# Machine-learning estimates for known or invented materials

Within ML-HSE06 hybrid DFT, Ru-site Dy in GeRu3O8 (Immm, #71) (remark: further charges may be stable; 4f levels left out) is found to have an acceptor ionization energy (0/1−) of 0.34 eV.
MnTl4Te6As2S4 (P2/c) (at 300 K) was studied in ML-r2SCAN meta-GGA, where its isotopically pure κph equals 0.315 W m⁻¹ K⁻¹.
Within ML-r2SCAN meta-GGA, a LiSrB9(20-1) slab (C2/m) is found to have an ionisation energy of 3.52 eV.
Ba2Zn6Ga3Ag9 (P4/nmm) was studied in ML-r2SCAN meta-GGA, where its ΔEf equals -0.16 eV atom⁻¹.